Surrogate-model predictions

Within ML-HSE06, a Li atom occupying an Al lattice site paired with a Mg atom occupying an Al lattice site in corundum (Al2O3) (remark: shallow levels aren't counted) is found to have a triple acceptor level (2−/3−) above Ev of 2.32 eV.
A Sb atom occupying a Sn lattice site paired with Cu in an interstitial position in rutile SnO2 (P42/mnm, no. 136) was studied in ML-HSE06 (remark: shallow levels aren't counted), where its triple donor level (3+/2+) above Ev equals 1.07 eV.
A La atom occupying a Zr lattice site paired with a Sn atom occupying a Zr lattice site in baddeleyite (ZrO2) was studied in surrogate HSE06 (remark: shallow levels aren't counted), where its donor level (+/0) above Ev equals 0.4 eV.
An Ag atom occupying a Hf lattice site paired with C in an interstitial position in monoclinic HfO2 was studied in ML-predicted HSE06 (remark: shallow levels aren't counted), where its double acceptor level (−/2−) above Ev equals 3.78 eV.
Cl in an interstitial position paired with N in an interstitial position in beta-Ga2O3 was studied in ML-estimated HSE06 (remark: shallow levels aren't counted), where its acceptor ionization energy (0/−) equals 3.45 eV.
C on Sr's site next to Si on Sr's site in tetragonal SrTiO3 (I4/mcm) was studied in ML-estimated HSE06 (remark: shallow levels aren't counted), where its transition level (6+/5+) above Ev equals 0.22 eV.
Within ML-HSE06, a B atom occupying an Al lattice site paired with a Sb atom occupying an Al lattice site in wurtzite AlN (P63mc, no. 186) (remark: shallow levels aren't counted) is found to have a transition level (2+/0) above Ev of 3.43 eV.
P on O's site next to interstitial O in hexagonal La2O3 (P-3m1) was studied in ML-estimated HSE06 (remark: shallow levels aren't counted), where its transition level (5+/3+) above Ev equals 1.81 eV.